Predictions of a model fitted to DFT for possibly hypothetical materials (not calculations).

Within ML-HSE, lithium substituting for magnesium in Cd1 Hg1 Mg2 Te4 [I-42m] (remark: further charges may be stable) is found to have a transition level above valence band (+1/0) of 0.16 eV.
Within ML-r²SCAN, O8 Pu1 Ta2 [C2/m] is found to have a hole mass of 4.3 m_e.
Within ML-r²SCAN, the (102) surface of Ca1 O8 W1 Zr2 [I-42m] (from the bulk band edges) is found to have an ionization potential of 7.29 eV.
Na2 Se3 U1 [C2/m] was studied in ML-r2SCAN+rVV10, where its bulk modulus equals 37.0 GPa.
Within ML-r²SCAN, Ge4 Ir6 Ni3 Pt6 Sb2 [P4/mmm] is found to have a bulk modulus of 226 GPa.
Within ML-GGA-PBEsol, Ba6 N2 Pd1 [C2/m] is found to have a resistivity at 300 K of 76 μΩ cm.
Within ML-r²SCAN, the (101) surface of F4 Se1 [I-42d] is found to have a surface energy of 0.09 J/m².
Within ML-r²SCAN, the (10-12) surface of Ge3 N1 Y5 [P6_3/mcm] is found to have a work function of 2.89 eV.
Within ML-r2SCAN+rVV10, I-42d ZnGeP2(100) on Pbam Ca2SnO4(010) (remark: this method failed a lab check) is found to have a work of separation of 1.58 J/m².
tetragonal BaWO4(101) deposited on triclinic HfZrO4(001) [baddeleyite (001)] was studied in ML-r2SCAN+rVV10 (remark: this method failed a lab check), where its work of separation equals 0.90 J/m².
amorphous Sn60In23Si11Ga6 oxide was studied in ML-r2SCAN with HSE06's shift (remark: a learned potential made the glass; this method failed a lab check), where its predicted Tauc gap equals 2.47 eV.
The (01-15) surface of Mg4 N7 Zr3 [R3] was studied in ML-r²SCAN, where its work function equals 4.17 eV.
Within ML-r²SCAN, Al alloyed with Te (T = 550 K) is found to have a free energy of segregation to grain boundaries of -1.09 eV.
the In0.6875Al0.3125P/Hg0.4375Mg0.5625S0.8125Se0.1875 heterojunction, strained to Hg0.3125Cd0.6875S (001) was studied in ML-HSE06 with spin–orbit coupling (remark: this method failed a lab check), where its hole barrier from the first layer into the second equals 0.75 eV.
Er3 Ge32 Sc21 Ti16 [P4/mbm] was studied in ML-r²SCAN, where its plasma frequency equals 1.58 eV.
Lu6 Ta1 Y1 [P4/mmm] was studied in ML-r²SCAN, where its energy of formation equals 0.11 eV per atom.